{"compound": "Ni2OSe", "space_group": "I-42d", "method": "ML-r2SCAN", "Debye temperature from the mean phonon frequency [K]": 449}
{"compound": "LaRuS₂ (lanthanum ruthenium sulfide)", "space_group": "Cmcm", "method": "ML-r2SCAN", "cell volume per atom [Å³ per atom]": 20.5}
{"compound": "Ga-Cu-Fe compound Ga₃Cu₉Fe₂", "space_group": "Immm", "method": "ML-r2SCAN", "best-axis ρλ [×10⁻¹⁶ Ω m²]": 11.2}
{"compound": "AgGaTe₂ (110)/SnO₂ (110) heterointerface", "method": "ML-r²SCAN+rVV10 with HSE06 band edges", "conduction band step from SnO₂ to AgGaTe₂ [eV]": 1.15}
{"compound": "Al₂MnO₂₄P₆Sb₂", "space_group": "P2₁/c", "method": "ML-r²SCAN+U shifted to the HSE06 gap", "photovoltaic efficiency limit of a 0.5 μm film from direct optical transitions [%]": 0.0}
{"compound": "Sn-Ga compound SnGa₃", "space_group": "P-4m2", "system": "(001) surface", "method": "ML-r2SCAN", "direction-averaged surface stress (tensile positive) [N/m]": 0.71}
{"compound": "ordered Y₃Mg₀.₅Zn₄.₅Rh₄Au₂", "space_group": "P-1", "method": "ML-r2SCAN", "cell volume per atom [Å³ per atom]": 17.5}
{"compound": "Ti₂Ir₂BiSb (titanium iridium bismuth antimonide)", "space_group": "Pm", "method": "ML-r²SCAN shifted to the HSE06 gap with spin–orbit coupling", "predicted blueshift of the absorption onset from the bandgap [eV]": 0.436}
{"compound": "Pd-Cu-Be compound Pd₅CuBe₃", "space_group": "I4mm", "method": "ML-r2SCAN", "interband part of Im ε(ω) at a photon energy of 2 eV": 14.7}
{"compound": "Y3Pd4Ti7", "space_group": "C2/m", "method": "ML-r2SCAN", "Q_LSP (−ε′/ε″) at 633 nm": 0.15}
{"compound": "Cs2Ag2ZrSeS3", "space_group": "P1", "method": "ML-r²SCAN with spin–orbit coupling", "valence-band spin-splitting energy [meV]": 11.92}
{"compound": "KNa₃TiO₄ (potassium sodium titanium oxide)", "space_group": "P-1", "method": "ML-r²SCAN shifted to the HSE06 gap", "direct absorption coefficient at 589 nm [per μm]": 0.0}
{"compound": "Ir-Au-Ag compound Ir₂AuAg₈", "space_group": "C2/m", "method": "ML-r2SCAN", "resistivity × MFP, worst axis [×10⁻¹⁶ Ω m²]": 20.6}
{"compound": "Ba-Mg-Au-Zn compound BaMgAu₂Zn₂", "space_group": "P-3m1", "method": "ML-r2SCAN", "Young's modulus [GPa]": 63}
{"compound": "Bi2SbIrO4", "space_group": "P-1", "method": "ML-r2SCAN", "interband part of Im ε(ω) at a photon energy of 0.5 eV": 5.4}
{"compound": "CePtNb", "space_group": "P-62m", "method": "ML-r2SCAN", "specific heat capacity at constant volume c_V (T = 298 K) [J/(g K)]": 0.172}
{"compound": "Cs2PuCl6", "space_group": "Fm-3m", "method": "ML-r²SCAN+rVV10 shifted to the HSE06 gap", "zero-frequency electronic refractive index": 1.74}
{"compound": "ordered Hg₀.₅Mg₀.₅S", "space_group": "I-42d", "method": "ML-r²SCAN+rVV10 shifted to the HSE06 gap", "optical absorption edge at 10 μm⁻¹ (direct transitions only) [eV]": 3.32}
{"compound": "Ga-Hf-Zn compound Ga₃Hf₂Zn₁₈", "space_group": "Fd-3m", "method": "ML-r2SCAN", "theoretical density [g/cc]": 8.39}
{"compound": "Fe14Hg4Te5", "space_group": "Cmmm", "method": "ML-r2SCAN", "largest site-resolved magnetic moment [μ_B]": 3.02}
{"compound": "MgRhAlSe₄ (magnesium rhodium aluminum selenide)", "space_group": "I-4", "method": "ML-r²SCAN+rVV10 and r²SCAN", "effective mass of the hole polaron [m₀]": 1.79}
{"compound": "RbPuCl5", "space_group": "C2/c", "method": "ML-r²SCAN+rVV10", "predicted minimum direct energy gap [eV]": 1.10}
{"compound": "Ba-Sr-Sc compound Ba₃Sr₂Sc", "space_group": "C2/m", "method": "ML-r2SCAN", "resistivity × MFP, worst axis [×10⁻¹⁶ Ω m²]": 84}
{"compound": "Hf-V-Fe compound HfV₂Fe", "space_group": "Cmcm", "method": "ML-r2SCAN", "unsigned degree of spin polarisation at E_F [%]": 0.2}
{"compound": "Ba6Mg7F26", "space_group": "Immm", "method": "ML-r2SCAN", "elastic stiffness constant C44 [GPa]": 34.7}
{"compound": "BeGeLi₂O₄", "space_group": "P1", "system": "at 300 kelvin", "method": "ML-r2SCAN", "off-diagonal contribution to lattice thermal conductivity in percent": 1.8}
{"compound": "digallium trisulfide (Ga₂S₃)", "space_group": "I4cm", "method": "ML-r²SCAN+rVV10", "largest phonon band gap [1/cm]": 31}
{"compound": "AsCdHSr", "space_group": "P4/nmm", "method": "ML-HSE06+D3", "predicted band-gap energy (incl. SOC) [eV]": 1.46}
{"compound": "Sr-In-Ga compound Sr₃In₉Ga₂", "space_group": "Cm", "method": "ML-r2SCAN", "interband part of Im ε(ω) at a photon energy of 1.25 eV": 36.2}
{"compound": "Pr3Ge2S8Br", "space_group": "F-43m", "system": "at 300 K", "method": "ML-r2SCAN", "anharmonic phonon linewidth as a percentage of phonon frequency (weighted by heat capacity)": 3.15}
{"compound": "RuTi₃O₈ (ruthenium titanium oxide)", "space_group": "R-3m", "method": "ML-r²SCAN+U+rVV10 shifted to the HSE06 gap", "optical absorption edge at 1 μm⁻¹ (direct transitions only) [eV]": 1.93}
{"compound": "Ag12Cu3Ga", "space_group": "P4/mmm", "method": "ML-r2SCAN", "cell volume per atom [Å³ per atom]": 16.1}